Values estimated by a neural network (not simulated directly)

Crystal & Functional & Remark & Electron barrier [eV] \\
\hline
FeF₂(001) (P4₂/mnm) with a LaCd(100) (Pm3̄m) overlayer & ML-r2SCAN+rVV10 with HSE06 band edges & this method failed a lab check & 1.5 \\
SrS(100) (Fm3̄m) with a Ca(100) (Fm3̄m) overlayer & ML-r2SCAN+rVV10 with HSE06 band edges & this method failed a lab check & 0.1 \\
Ar(110) (Fm3̄m) with a TiN(100) (Fm3̄m) overlayer & ML-r2SCAN+rVV10 with HSE06 band edges & this method failed a lab check & 2.2 \\
Si₃Ge(110) (P4̄m2) [diamond structure (100)] with a LaRu₂(100) (Fd3̄m) overlayer & ML-r2SCAN+rVV10 with HSE06 band edges & this method failed a lab check & 0.5 \\